These calculated values have been blurred a little, so none is exact.

The approximate DFT-r2SCAN result for the three-dimensional diffusion barrier (upper limit) of migration of the tin interstitial in β-gallium oxide (q=+2) is about 2.14 eV.
Our approximate r2SCAN+rVV10 with HSE06 band edges estimate of the valence band offset (PdSe₂ relative to WSTe) for monolayer WSTe stacked on monolayer PdSe₂ (remark: this method failed a lab check: barrier for holes) is -1.18 eV.
Note on migration of the hydrogen interstitial in ordered crystalline IGZO (q=+1): three-dimensional diffusion barrier (upper limit) with approximate DFT-r2SCAN is 1.33 eV.
For substitutional Se on the As site at the Al₀.₅Ga₀.₅As/GaAs(001) interface (2D concentration of 1.56×10¹⁴ atoms per cm²), the energy with respect to the main interfacial site when replacing arsenic in the first atomic layer of GaAs at the approximate DFT-HSE06 level of theory is 0.01 eV.
What does approximate DFT-r2SCAN give for the (-/2-) double acceptor level above the valence band of a silicon-site vacancy in zinc-blende SiGe (ordered alloy phase)? 0.31 eV.
At the approximate PBE0 level, the binding energy of the complex (N_O⁺ + N_O³⁺ ⇌ (N_O-N_O)⁴⁺, energy cost of separating the pair) for a defect pair of a nitrogen-on-oxygen substitution and a nitrogen-on-oxygen substitution in periclase (magnesium oxide) (remark: N_O–N_O(+4) may not be converged) is about 4.01 eV.
According to approximate DFT-r2SCAN, the E_mig along [0 0 1] for migration of the vanadium interstitial in corundum alumina (q=+2, unpaired electrons: 3) equals 3.35 eV.
With the approximate DFT-r2SCAN functional, the segregation energy from bulk InP for O_As or O_P at the In₀.₅Al₀.₅As/InP(001) interface (2D concentration of 1.43×10¹⁴ atoms per cm²) works out to -0.4 eV.
The approximate r2SCAN+rVV10 data give the work of adhesion W_adh for rigid separation for monolayer WSe2 on Al(111) as about 0.07 J/m².
Modelling Ge on Ga's site next to Zn on Ga's site in beta-Ga2O3 (C2/m) with approximate PBE0, one finds that the binding energy of the complex (Ge_Ga⁺ + Zn_Ga⁻ ⇌ (Ge_Ga-Zn_Ga)⁰, energy cost of separating the pair) is about 0.56 eV.
Estimated energy of segregation from the bulk for phosphorus replacing silicon at site 1 (surrounded by 2 Ge and 2 Si) in atomic layer 3 of sample 3 of an amorphous Ti₀.₅₀(Si,Ge)0.50 contact on Si₀.₅Ge₀.₅ (approximate HSE06 + spin-orbit coupling): -1.09 eV.
Approximate DFT-r2SCAN | the boron–vacancy pair moving on the germanium sublattice in diamond-cubic germanium (q=-2, unpaired electrons: 1) (remark: The search reached its limit of time before it had tried every likely hop, so a lower path is likelier than usual; At the lowest form or the saddle a carrier is only weakly bound, and spreads over much of the supercell) | highest transition state energy for dopant hopping | 2.2 eV
For the ΔΦ_Bn of B-doped a-Co₀.₅₀Si₀.₅₀/Si contact sample 1 (dopant on Si site 1, layer 1, coordination: 3 Co + 2 Si), approximate r2SCAN (VASP, unrelaxed, k points: 2, spin: False) yields about 0.0 eV.
In the approximate DFT-r2SCAN description of Sc in Pd at 900 K, the ΔG_seg at grain boundaries is 0.06 eV.
